Within ML-r²SCAN, crystalline ZrC/amorphous Al2O3 (remark: a learned potential made the glass) is found to have a unrelaxed work of separation of 1.63 J/m².